Estimates for ideal, clean interfaces

At the ML-estimated r2SCAN+rVV10 level, a rhombohedral perovskite LaCuO$_3$ (11$\bar{2}$0)/cubic InAs (110) junction (remark: this method failed a lab check: work of separation) shows a work of interfacial separation of 1.5 J/m².